Surrogate-model predictions

| Crystal | Symmetry | System | Functional | Remark | Result |
|---|---|---|---|---|---|
| wurtzite ZnO | - | Nb-on-Zn substitution next to a Mo-on-Zn substitution (NbZn–MoZn) | estimated DFT-HSE06 | shallow levels aren't counted | ε(3+/4+) − Ev 0.98 eV |
| monoclinic HfO2 | P21/c | Nb on Hf's site next to Se on O's site | ML-predicted DFT-HSE06 | shallow levels aren't counted | ε(5+/7+) − Ev 0.53 eV |
| zinc-blende Si0.5Ge0.5 | F-43m, #216 | missing Si atom next to a Sn-on-Ge substitution (VSi–SnGe), chemically ordered alloy | ML-estimated DFT-HSE06 | shallow levels aren't counted | ε(2-/1-) − Ev 0.81 eV |
| rhombohedral LaAlO3 | R-3c | Cd on La's site next to a vacancy of Al | surrogate DFT-HSE06 | shallow levels aren't counted | ε(4-/2-) − Ev 1.33 eV |
| tetragonal HfSiO4 | I4_1/amd, #141 | N-on-O substitution next to a C-on-O substitution (NO–CO) | estimated DFT-HSE06 | shallow levels aren't counted | ε(3+/5+) − Ev 1.98 eV |
| rutile GeO2 | - | interstitial Co next to a C-on-Ge substitution (Co_{i}–C_{Ge}) | estimated DFT-HSE06 | shallow levels aren't counted | ε(1-/0) − Ev 3.72 eV |
| wurtzite GaN | P6_3mc, #186 | interstitial Na next to a Cl-on-N substitution (Na_{i}–Cl_{N}) | surrogate DFT-HSE06 | shallow levels aren't counted | ε(1+/3+) − Ev 2.54 eV |
| bixbyite O<sub>3</sub>Sc<sub>2</sub> | - | complex of Na incorporated on the Sc sublattice and Si incorporated on the Sc sublattice | ML-predicted DFT-HSE06 | shallow levels aren't counted | ε(1-/1+) − Ev 1.08 eV |
| alpha-SnO | - | S-on-O substitution next to a Li-on-Sn substitution (SO–LiSn) | estimated DFT-HSE06 | shallow levels aren't counted | ε(1-/0) − Ev 0.34 eV |
| diamond cubic Si | Fd-3m | interstitial Mn next to interstitial O | ML-predicted DFT-HSE06 | shallow levels aren't counted | ε(1+/2+) − Ev 0.2 eV |
| wurtzite AlN | - | interstitial vanadium next to interstitial Na | estimated DFT-HSE06 | shallow levels aren't counted | ε(2+/3+) − Ev 2.14 eV |
| zircon (ZrSiO4) | - | Ge-on-Zr substitution next to a F-on-O substitution (GeZr–FO) | ML-DFT-HSE06 | shallow levels aren't counted | ε(1+/2+) − Ev 0 eV |
| anatase TiO2 | I41/amd | Y on Ti's site next to interstitial K | estimated DFT-HSE06 | shallow levels aren't counted | ε(0/1+) − Ev 0.89 eV |
| zinc-blende GaP | F-43m, #216 | interstitial Li next to a S-on-P substitution (Li_{i}–S_{P}) | ML-DFT-HSE06 | shallow levels aren't counted | ε(0/2+) − Ev 2.05 eV |
| zinc-blende InP | F-43m | Ca on In's site next to a vacancy of P | estimated DFT-HSE06 | shallow levels aren't counted | ε(0/2+) − Ev 0.46 eV |
| 4H-SiC | P6_3mc, #186 | Mg-on-Si substitution next to a H-on-Si substitution (MgSi–HSi) | ML-DFT-HSE06 | shallow levels aren't counted | ε(2-/1-) − Ev 1.29 eV |